Surrogate-model predictions

estimated HSE06 gives K on Al's site next to W on Al's site in α-Al2O3 (R-3c) a binding energy of the complex (positive = bound) for (K_Al–W_Al)^3- formed from K_Al^2- + W_Al^- of -0.47 eV.

ML-HSE06 predicts that the P_Hf-Si_Hf complex in ordered Hf0.5Zr0.5O2 (Pc) (an ordered alloy) has a binding energy of the complex (positive = bound) for (P_Hf–Si_Hf)^2+ formed from P_Hf^+ + Si_Hf^+ of 0.76 eV.

ML-estimated HSE06 predicts that the Mo_Ga-V_Ga complex in beta-Ga2O3 (C2/m) has a binding energy of the complex (positive = bound) for (Mo_Ga–V_Ga)^2+ formed from Mo_Ga^2+ + V_Ga^0 of 1.69 eV.

ML-HSE06 predicts that the P_Zr-W_Zr complex in monoclinic ZrO2 (P21/c) has a binding energy of the complex (positive = bound) for (P_Zr–W_Zr)^2+ formed from P_Zr^+ + W_Zr^+ of 0.32 eV.

estimated HSE06 predicts that the O_Se-O_Se complex in zinc-blende ZnSe (F-43m) has a binding energy of the complex (positive = bound) for (O_Se–O_Se)^0 formed from O_Se^0 + O_Se^0 of 0.12 eV.

surrogate HSE06 gives the Mn_Zn-Cu_i complex in wurtzite ZnO (P63mc) a binding energy of the complex (positive = bound) for (Mn_Zn–Cu_i)^2+ formed from Mn_Zn^+ + Cu_i^+ of 0.21 eV.

ML-HSE06 gives the Sn_Si-Ti_Si complex in diamond cubic Si a binding energy of the complex (positive = bound) for neutral defects of 0.08 eV.

estimated HSE06 gives the N_S-F_i complex in 2H-MoS2 (P63/mmc) a binding energy of the complex (positive = bound) for neutral defects of 0.29 eV.

ML-estimated HSE06 predicts that an Al-on-N antisite paired with vanadium at an interstitial site in wurtzite AlN has a binding energy of the complex (positive = bound) for (Al_N–vanadium_i)^2+ formed from Al_N^+ + vanadium_i^+ of 1.94 eV.

ML-estimated HSE06 predicts that Zr on B's site next to a vacancy of B in cubic BAs (F-43m) has a binding energy of the complex (positive = bound) for (Zr_B–V_B)^- formed from Zr_B^+ + V_B^2- of 1.69 eV.

estimated HSE06 predicts that Hf on Ga's site next to Mn on Ga's site in wurtzite GaN (P63mc) has a binding energy of the complex (positive = bound) for E_F = E_v + E_g/2 of 0.62 eV.

ML-predicted HSE06 gives the C_O-Zr_Mg complex in B1 MgO a binding energy of the complex (positive = bound) for (C_O–Zr_Mg)^4+ formed from C_O^2+ + Zr_Mg^2+ of -1.15 eV.

ML-estimated HSE06 predicts that the As_Ge-As_Si complex in zinc-blende Si0.5Ge0.5 (an ordered alloy) has a binding energy of the complex (positive = bound) for p-type limit, E_F = E_v of -0.57 eV.

ML-HSE06 predicts that the B_N-F_i complex in h-BN has a binding energy of the complex (positive = bound) for neutral defects of 3.16 eV.

ML-predicted HSE06 gives Mg on a lattice site paired with vanadium at an interstitial site in C (Fd-3m) a binding energy of the complex (positive = bound) for n-type limit, E_F = E_c of 2.11 eV.

estimated HSE06 predicts that the I_C-Sn_C complex in 4H-SiC has a binding energy of the complex (positive = bound) for (I_C–Sn_C)^3+ formed from I_C^3+ + Sn_C^0 of -0.09 eV.

estimated HSE06 gives the C_i-H_i complex in diamond-cubic Ge a binding energy of the complex (positive = bound) for (C_i–H_i)^0 formed from C_i^- + H_i^+ of 2.3 eV.

ML-estimated HSE06 gives the Y_Hf-Li_i complex in m-HfO2 a binding energy of the complex (positive = bound) for neutral defects of 5.28 eV.

estimated HSE06 gives O-site C paired with vanadium at an interstitial site in sinoite (Si2N2O) a binding energy of the complex (positive = bound) for (C_O–vanadium_i)^2- formed from C_O^2- + vanadium_i^0 of 0.97 eV.

ML-predicted HSE06 gives the Cu_La-Ti_Al complex in rhombohedral LaAlO3 a binding energy of the complex (positive = bound) for p-type limit, E_F = E_v of 0.03 eV.

surrogate HSE06 gives the F_O-Re_Si complex in α-quartz SiO2 (P3221) a binding energy of the complex (positive = bound) for (F_O–Re_Si)^- formed from F_O^- + Re_Si^0 of 1.52 eV.

ML-estimated HSE06 predicts that Be on Ge's site next to K on Ge's site in α-quartz GeO2 (P3121) has a binding energy of the complex (positive = bound) for (Be_Ge–K_Ge)^0 formed from Be_Ge^0 + K_Ge^0 of 3.25 eV.

ML-estimated HSE06 predicts that the Al_Ce-Cd_Ce complex in fluorite CeO2 has a binding energy of the complex (positive = bound) for (Al_Ce–Cd_Ce)^0 formed from Al_Ce^0 + Cd_Ce^0 of 1.2 eV.

ML-predicted HSE06 gives the Be_In-Mg_Ga complex in InGaZnO4 (P2/m) (an ordered alloy) a binding energy of the complex (positive = bound) for (Be_In–Mg_Ga)^2- formed from Be_In^- + Mg_Ga^- of -0.2 eV.